Machine-learning estimates, not calculations

[ML-predicted HSE06] zinc-blende GaAs, Hf_Ga-V_As pair: pair binding energy at total charge -1 = 1.11 eV
[estimated HSE06] monoclinic ZrO2, In_Zr-Mg_Zr complex: pair binding energy at total charge +1 = 0.79 eV
[ML-HSE06] monoclinic HfO2 (P21/c), Cr_i interstitial beside a F atom occupying an O site (remark: shallow levels aren't counted): location of ε(+5/+4) above the valence band edge = 0.87 eV
[ML-estimated HSE06] zinc-blende AlAs, N at an As site paired with a missing Al atom: pair binding energy at total charge -3 = 0.44 eV
[estimated HSE06] rock-salt MgO, B(Mg) diffusing via V(Mg) [-1]: kinetic barrier to long-range diffusion = 2.13 eV
[ML-predicted HSE06] beta-Si3N4, 1NN complex of S at a site normally held by N with C on the Si sublattice: charge-neutral pair binding energy = 3.33 eV
[ML-HSE06] HfZrO4 (Pc), Fe at a site normally held by Zr adjacent to Cd occupying one Zr site, an ordered alloy: charge-conserving binding energy for Cd_Zr(0) + Fe_Zr(+1) → Cd_Zr–Fe_Zr(+1) = 0.4 eV
[estimated HSE06] bixbyite In2O3 (Ia-3), interstitial In next to interstitial vanadium (V, which isn't a vacancy) (remark: shallow levels aren't counted): (+1/+2) defect level above the top of the valence band = 2.32 eV